Surrogate-model predictions

ML-estimated r2SCAN+rVV10 predicts that P4/nmm PbBrF(001) on R-3m Ba3V2O8(0001) has an ideal work of separation (W$_{sep}$) of 0.25 J/m².
ML-estimated r2SCAN+rVV10 predicts that Ce(001) on YF3(010) (β-YF3 structure) (remark: this method failed a lab check: a work of adhesion's change between two substrates) has a separation work of 0.76 J/m².
ML-estimated r2SCAN+rVV10 gives the layered hexagonal MgMoN$_{2}$(0001)/rhombohedral B(10-11) interface an ideal work of separation (W$_{sep}$) of 2.18 J/m².
ML-estimated r2SCAN+rVV10 predicts that the tetragonal Co$_{2}$B(110)/L12-ordered CuAu$_{3}$(110) interface has an ideal work of separation (W$_{sep}$) of 3.23 J/m².